ML estimates for possibly hypothetical materials.

We ran ML-r2SCAN on a neutral N vacancy in Ra4ZrN4 (P-1) (N-rich) and found that its energy of formation is 2.03 eV.
When a neutral In vacancy (V(In)) in cubic InGd₃S (Pm3̄m, no. 221) (In-rich) is calculated with ML-r2SCAN, the energy of formation is 3.12 eV.
When a neutral N vacancy (V(N)) in hexagonal GaIn₂ScZr₆N₄ (P6̄m2, no. 187) (N-rich) is calculated with ML-r2SCAN, the energy of formation is 4.35 eV.
We ran ML-r2SCAN+U on a neutral O vacancy (V(O)) in rhombohedral Ti₂Al₆Zn₆SrO₂₀ (R3̄, no. 148) (O-rich) and found that its energy of formation is 5.38 eV.
We ran ML-r2SCAN on a neutral O vacancy in Ca2InTaO6 (R-3) (O-rich) and found that its energy of formation is 5.20 eV.
When a neutral Al vacancy (V(Al)) in orthorhombic Al₉Ir₂Dy₃ (Pmc2₁, no. 26) (Al-rich) is calculated with ML-r2SCAN, the energy of formation is 1.81 eV.
When a neutral Fe vacancy (V(Fe)) in tetragonal IrFeCr₂N (P422, no. 89) (Fe-rich) is calculated with ML-r2SCAN, the energy of formation is 1.38 eV.
We ran ML-r2SCAN on a neutral Bi vacancy (V(Bi)) in monoclinic BiCeLi₂Se₄ (P2/m, no. 10) (Bi-rich) and found that its energy of formation is 1.21 eV.